Formula & Theory & Volumetric mass density [g/cc] \\
\hline
a-Si–La–Ti–O (19 at.% Si, 11.6 at.% La, 4.6 at.% Ti and 64.7 at.% O) & an ML model of a learned potential & 3.90 \\
amorphous Ga86Sc14 oxide & an ML model of a learned potential & 4.23 \\
a-AsSbS (atomic ratio As:Sb:S = 33:7:60) & an ML model of a learned potential & 3.15 \\
a-Al–Y–Si–Sc–O (22.6 at.% Al, 9.4 at.% Y, 5.1 at.% Si, 1.9 at.% Sc and 61 at.% O) & an ML model of a learned potential & 3.50 \\
a-AsTe (atomic ratio As:Te = 14:86) & an ML model of a learned potential & 5.75 \\
a-GeTe (atomic ratio Ge:Te = 12:88) & an ML model of a learned potential & 5.57 \\
amorphous Y38Al33Si29 oxynitride with 25% N & an ML model of a learned potential & 3.88 \\
a-Si–Al–Sc–O–N (29 at.% Si, 6.6 at.% Al, 3.1 at.% Sc, 38.6 at.% O and 22.7 at.% N) & an ML model of a learned potential & 2.75 \\
a-Ta–Si–Y–O–N (21.6 at.% Ta, 9 at.% Si, 4.2 at.% Y, 39.1 at.% O and 26.1 at.% N) & an ML model of a learned potential & 6.09 \\
a-Y–Si–Sc–O–N (17.1 at.% Y, 15.1 at.% Si, 7.6 at.% Sc, 46.4 at.% O and 13.9 at.% N) & an ML model of a learned potential & 4.10 \\
a-Si–Ti–Y–O–N (19.2 at.% Si, 8.9 at.% Ti, 8.9 at.% Y, 50.5 at.% O and 12.6 at.% N) & an ML model of a learned potential & 3.58 \\
amorphous As90Al10 oxide & an ML model of a learned potential & 3.43 \\
a-AsSeS (atomic ratio As:Se:S = 35:41:24) & an ML model of a learned potential & 3.74 \\
amorphous Y59Si33Al8 oxide & an ML model of a learned potential & 4.20 \\
a-Si–Y–Al–O (26.1 at.% Si, 4.5 at.% Y, 4.2 at.% Al and 65.2 at.% O) & an ML model of a learned potential & 2.59 \\
amorphous Ti74Sb26 oxide & an ML model of a learned potential & 4.38 \\
amorphous Y59Si41 oxide & an ML model of a learned potential & 4.16 \\
a-AsS (atomic ratio As:S = 49:51) & an ML model of a learned potential & 3.21 \\
amorphous Si86Ti14 oxide & an ML model of a learned potential & 2.27 \\
amorphous As77Al18Ti5 oxide & an ML model of a learned potential & 3.37 \\
a-Si–Sr–O–N (29.8 at.% Si, 11 at.% Sr, 36.1 at.% O and 23.1 at.% N) & an ML model of a learned potential & 3.22 \\
a-GaAsSe (atomic ratio Ga:As:Se = 18:29:53) & an ML model of a learned potential & 4.50 \\
amorphous La51Si41Sr8 oxynitride with 33% N & an ML model of a learned potential & 4.99 \\
a-Si–Y–La–O–N (17.1 at.% Si, 14.7 at.% Y, 9 at.% La, 37.9 at.% O and 21.3 at.% N) & an ML model of a learned potential & 4.68 \\